These notes report only estimates from a machine-learned model of what the named methods would give, not calculations or measurements. Some random noise has been added.

As for Sn(100) deposited over silicon at a coverage of 1.14 ML on MnP-structured PtSi(111) (remark: not checked against measurements), the film-substrate work of separation (including relaxation, with the impurity remaining on the surface where it is more stable) with ML-predicted r2SCAN comes out at 0.7 J/m².
The work of separation after relaxation for the interface between Cu(001) and HfO2(-111) (baddeleyite type) containing a sheet density of 1.0e15 boron atoms per cm² (remark: not checked against measurements), according to ML-predicted r2SCAN, is 0.95 J/m².
What does ML-predicted r2SCAN give for the relaxed work of separation (impurity left on the energetically preferred surface) of TiN(001) on FeB-structured TiSi(210) with sulfur at 7.2 atoms per nm² where the two meet (remark: not checked against measurements)? 0.61 J/m².
With ML-predicted r2SCAN, the relaxed film-substrate work of separation for the CuPd(110)/rutile-structured RuO2(100) stack with hydrogen at 9.3 atoms per nm² between the layers (remark: not checked against measurements) is about 0.80 J/m².
For Pt(001)/zircon-structured ZrSiO4(100) with chlorine at 0.20 monolayer coverage between film and substrate (remark: not checked against measurements), the ML-predicted r2SCAN interfacial work of separation is 0.05 J/m².
[ML-predicted r2SCAN+rVV10] The interfacial work of separation for the Al3Sc(111)/CrB-structured NbB(010) interface with 11.2 atoms of boron per square nanometre (remark: this method has passed no lab check, and failed one on pairs that react) is about 4.24 J/m².
Question: For the Nb(110)/rock salt-structured TiN(110) stack with 9.1 atoms/nm² of sulfur between the layers (remark: not checked against measurements), what is the relaxed work of separation (cost per unit area of detaching the film, with the impurity on the more favourable face) in ML-predicted r2SCAN? Answer: about 1.8 J/m².
For the work of separation after relaxation of Pb(001) on Ta-terminated aluminium diboride-structured TaB2(0001) with oxygen at a dose of 9.1e14 cm^-2 trapped beneath the film (remark: not checked against measurements), ML-predicted r2SCAN yields 0.6 J/m².
The ML-predicted r2SCAN relaxed film-substrate work of separation for the Re(0001)-on-Ta-terminated CuAl2-structured Ta2B(001) interface carrying carbon at 7.0 atoms per nm² (remark: not checked against measurements) is 4.9 J/m².
The relaxed work of separation (cost per unit area of detaching the film, with the impurity on the more favourable face) obtained with ML-predicted r2SCAN for a layer of Mo(110) on a substrate of V-terminated A15-structured V3Si(001) with fluorine at 8.0 atoms per nm² sandwiched between them (remark: not checked against measurements) is 1.27 J/m².
The table lists the ML-predicted r2SCAN+rVV10 relaxed work of adhesion for the Ca(111)/FeB-structured TiSi(210) boundary decorated with 1.3e15 aluminum atoms per square centimetre (remark: this method has passed no lab check, and failed one on pairs that react) as 1.9 J/m².
As for the interface between Pt(001) and antifluorite-structured Li2O(110) containing nitrogen at a coverage of 1/3 ML (remark: not checked against measurements), the work of separation (relaxed, with the impurity staying on whichever surface gives the lower energy) with ML-predicted r2SCAN comes out at 0.9 J/m².
In ML-predicted r2SCAN, the work of adhesion (energy per area to part the interface into relaxed surfaces, leaving the impurity where the energy is lower) associated with a film of Cu(111) on orthorhombic perovskite-structured LaScO3(100) with fluorine impurities at 5.1e14 cm⁻² at the interface (remark: not checked against measurements) is 1.7 J/m².
Estimated relaxed separation work (lower of the values for leaving the impurity on the film or on the substrate) for CuPd(110) bonded to In2O3(110) (bixbyite type) with 1/2 ML of aluminum in between (remark: this method failed a lab check: a work of adhesion's change between two substrates) (ML-predicted r2SCAN+rVV10): 3.2 J/m².
If you need the work of separation (relaxed, with the impurity staying on whichever surface gives the lower energy) for a film of Ir(111) on delafossite-structured PtCoO2(01-12) with hydrogen at 1/4 monolayer coverage at the interface (remark: not checked against measurements), ML-predicted r2SCAN gives 1.7 J/m².
